Mg3Zn2HgO6 [Imm2, #44], interstitial Hg by ML-HSE06 (remark: further charges may be stable) => transition level above valence band (+1/0) 2.09 eV
Y3VBa6 [R-3] by ML-r2SCAN => bulk modulus 13.9 GPa
a-GeTeSe (atomic ratio Ge:Te:Se = 23:45:32) by ML-r2SCAN+rVV10 (remark: a learned potential made the glass) => Young's modulus 17.1 GPa
Y2SeTe2 [C2/m], (010) surface by ML-r2SCAN => surface energy 0.48 J/m2
TlCd4 [Immm, #71] by ML-r2SCAN+rVV10, quasi-harmonic to first order => mean linear thermal expansion at 300 K by r2SCAN 25.3 10⁻⁶/K
CuHfO3(01-12) surface [Pm-3m, #221] by ML-r2SCAN => surface energy 0.66 J/m2
Sr3Ca3Ga2Si2N8 [P-1], (010) surface, from the bulk band edges by ML-r2SCAN => ionization energy 2.43 eV
YCo(CO)6(10-10) surface [P6_3/mmc, #194] by ML-r2SCAN => surface energy 0.35 J/m2
LaAlO3–BiGa0.5Y0.5O3 heterointerface (substrate: SrTiO3(001)) by an ML model of a dielectric-dependent hybrid+SOC (remark: this method failed a lab check) => electron barrier from the first layer into the second -0.92 eV
VCu2 [P6/mmm, #191] by ML-r2SCAN => estimated band gap 0.00 eV
BiSr electrode on a-HfO2 by ML-r2SCAN (remark: a learned potential made the glass) => unrelaxed work of separation 1.86 J/m²
La16Ni7CoO32(1 1 0) surface [P2/m, #10], from the bulk band edges by ML-r2SCAN+U => ionization energy 3.87 eV
Ca3Mg2Hg4Te9 [P-3m1, #164] by ML-r2SCAN+rVV10 (remark: without LO-TO splitting) => top optical phonon 256 cm-1
Ta(110)/YZn(100) interface by ML-r2SCAN+rVV10 (remark: this method failed a lab check) => work of separation 3.55 J/m²
amorphous NbAgSi alloy (atomic ratio Nb:Ag:Si = 76:14:10) by ML-r2SCAN+rVV10 (remark: a learned potential made the glass) => Young's modulus 117 GPa
Co(0001) on a Na2O(111) substrate by ML-r2SCAN+rVV10 (remark: this method failed a lab check) => work of separation 0.60 J/m²
Hf [P6_3/mmc, #194], Nb at infinite dilution by ML-r2SCAN => heat of solution from its element 0.64 eV
Sc6MgIn2 [P-62m, #189] by ML-r2SCAN => shear modulus 35.6 GPa
Hf4Fe3Zn [I4mm] by ML-r2SCAN => energy of formation -0.11 eV/atom
NiAl2SnO6 [Pnnm] by ML-r2SCAN+U => bulk modulus 167 GPa
PrY3Ga7Ni3Sn3 [I4mm, #107] by ML-r2SCAN (remark: 4f levels left out) => estimated band gap 0.00 eV
Ga(010) on a MgB2(10−11) substrate by ML-r2SCAN+rVV10 (remark: this method failed a lab check) => work of separation 2.11 J/m²
K0.5Ag0.5SbO3–YScO3 heterointerface (substrate: AgTa0.25Sb0.75O3(001)) by an ML model of a dielectric-dependent hybrid+SOC (remark: this method failed a lab check) => electron barrier from the first layer into the second 3.95 eV
Sb3Se4 [C2/m], (001) surface by ML-r2SCAN+D4 => work function 4.62 eV